Estimates, from a fitted model

For each compound: ML-estimated volume modulus [GPa]; ML-estimated enthalpy of formation [eV per atom]
RbBa7Mn3PO13 is 74 -2.75
rubidium phosphide (RbP3) is 13 -0.33
Zn6Sb6O (P6/mmm) is 59 -0.24
MgAg3Se2 is 60 -0.49
K2Ca(PtO3)2 is 90 -1.55
Si19Yb14 is 80 -0.67
Al0.15Fe0.85O2H is 140 -1.62
Ga4SiC4 is 150 0.07
Cu3N0.833S0.147O0.05 is 120 0.13
Y0.25Tb0.75O1.4H0.2 (Fm-3m) is 140 -3.58
Co-Ni-Ir compound CoNiIr is 250 -0.02
Ce-Zn-Pt compound CeZn2Pt4 (I4/mmm, tetragonal) is 150 -0.74
tin indium oxide (Sn0.2In1.8O3.057) is 170 -1.90
ytterbium praseodymium gallium oxide (Yb2Pr2Ga2O9) is 140 -3.27
Ta2O2(Te2O5)(TeO3)2 (Pc, monoclinic) is 36 -1.85
Ni-Os compound Ni4Os is 240 0.03